Approximate values from a learned model for real and hypothetical materials

When F-43m ZnS(110) covered by R3c LiTaO3(11-20) is calculated with ML-r2SCAN+rVV10 with HSE06 band edges, the valence band discontinuity ΔEv (positive if higher in LiTaO3) is -2.49 eV.